Crystal & Space group & Theory & Static dielectric constant κ \\
\hline
Sr2InWO6 & P21/c & ML-r2SCAN+U and HSE06 & 20.3 \\